At the ML-DFT-r2SCAN level, amorphous SiO2/HfO2 with a mixed-oxide dipole layer (75% Y, 25% Nd) (remark: a learned potential made the glass; this method failed a lab check; the HfO2 is largely crystalline) shows a threshold shift of -0.447 V.

At the ML-DFT-r2SCAN level, amorphous SiO2/HfO2 with a mixed-oxide dipole layer (75% Yb, 25% Ca) (remark: a learned potential made the glass; this method failed a lab check; the HfO2 is largely crystalline) shows a threshold shift of -0.439 V.

According to ML-DFT-r2SCAN, amorphous SiO2/HfO2 with an oxide layer of 75% C and 25% Mg (remark: a learned potential made the glass; this method failed a lab check; the HfO2 is largely crystalline) has a threshold shift of -0.544 V.

According to ML-DFT-r2SCAN, amorphous SiO2/HfO2 with an oxide layer of 75% Ba and 25% Bi (remark: a learned potential made the glass; this method failed a lab check; the HfO2 is largely crystalline) has a threshold shift of -1.297 V.